# Values estimated by a neural network

Formula & Space group & Method & Volume [Å³ per atom] \\
\hline
H$_7$C$_2$N$_5$ & P6$_3$22 & ML-r²SCAN+rVV10 & 8.74 \\
Sr6ZnAl2 & Immm & ML-r²SCAN & 39.5 \\